Machine-learning estimates, not calculations

When Ru₄Si₃(001) grown on aluminum diboride (101̄1) is calculated with ML-predicted r2SCAN+rVV10, the work of separation is 3.37 J/m². We ran ML-predicted r2SCAN+rVV10 on tantalum nitride (101̄1) [P6̄m2] grown on yttrium tetraboride (100) and found that its work of separation is 3.79 J/m².